Mg8Ag2Al intermetallic (space group Imm2) / ML-r2SCAN / ħω_p 5.52 eV
La2In2Ga intermetallic (space group Pmm2) / ML-r2SCAN / ħω_p 2.57 eV
rubidium mercury oxide Rb6HgO2 (space group P-31m) / ML-r²SCAN+rVV10 / predicted band gap Eg 0.00 eV
β-(AlxGa1−x)2O3 (x = 0.25)/β-Al0.25In0.25Ga1.5O3 heterostructure grown on β-AlIn0.5Ga0.5O3(−201) / an ML model of a dielectric-dependent hybrid+SOC (remark: this method failed a lab check) / CBO (β-Al0.25In0.25Ga1.5O3 − β-Al0.5Ga1.5O3) -0.18 eV
Y3ZrFe16Mo4 intermetallic (space group F-43m) / ML-r2SCAN / modulus of elasticity in shear 70 GPa
MgSnAsP (space group Cc), interchange of one Mg atom and one Sn atom, charge: 0 / ML-r2SCAN / swap energy ΔE_swap for two nearby atoms 1.17 eV
Si80C14N6 glass (mass density 2.661 g cm⁻³) / ML-r²SCAN+rVV10 (remark: a learned potential made the glass) / Young modulus 159 GPa
Bi2SeO2 (space group P-3), O vacancy defect, in the growth regime where the defect forms most readily / ML-r²SCAN+rVV10 with HSE06 band edges (remark: further charges may be stable) / defect formation enthalpy with the Fermi energy at midgap -0.08 eV
PdInSe2 (space group I-42d) / ML-HSE06 / predicted band gap Eg 0.00 eV
ordered CdSn0.5Si0.5P2 (space group I-4), Li substitutional on Cd / ML-HSE06 (remark: further charges may be stable) / transition level ε(+1/0) measured from the VBM 0.05 eV
rutile-type TiO2(101) with a CuZn(110) overlayer / ML-r²SCAN+rVV10 with HSE06 band edges / ΦBn 0.41 eV
lutetium tantalum oxide LuTaO4 (space group P2/c), F substitutional on O / ML-HSE06 (remark: further charges may be stable) / transition level ε(+1/0) measured from the VBM 4.69 eV
C5H5CoN2S2 (space group P21/c), Co vacancy defect / ML-HSE06 (remark: further charges may be stable) / transition level ε(+1/0) measured from the VBM 0.20 eV
Sc2MoN (space group P4mm) / ML-PBEsol / ρ(300 K) 25.7 μΩ cm
KAlTeSe (space group C2/c) / ML-HSE06 with spin-orbit coupling where it matters, over all directions / CBM effective mass 0.34 m_0
GdGe2NbV8O28 (space group P-1) / ML-r2SCAN / modulus of elasticity in shear 32.1 GPa
stack of two CrAgP2S6 monolayers / ML-r²SCAN+rVV10 (remark: this method failed a lab check) / work of separation W_sep 0.252 J/m2
47Al2O3·40Y2O3·13Ta2O5 glass / ML-r²SCAN+rVV10 (remark: a learned potential made the glass) / Young modulus 123 GPa
CsGa3La3(NO2)F20 (space group P-1) / ML-GW (G0W0 from r²SCAN) / predicted band gap Eg 8.32 eV
stack of two NaOH monolayers / ML-r²SCAN+rVV10 (remark: this method failed a lab check) / work of separation W_sep 0.379 J/m2
MnPd2Cu2Au intermetallic (space group Pmc21), (010)-oriented surface / ML-r2SCAN / surface energy σ 1.50 J/m2
mercury gold tin sulfide HgAu2SnS4 (space group I222) / ML-r²SCAN and r²SCAN+rVV10 / low-frequency dielectric constant 11.4
trigonal CaI2(0001) deposited on cubic SiGe(110) / ML-r²SCAN+rVV10 (remark: this method failed a lab check) / W_sep 0.18 J/m2
As26Se18S56 glass / ML-r²SCAN+rVV10 (remark: a learned potential made the glass) / formation energy per atom 0.00 eV per atom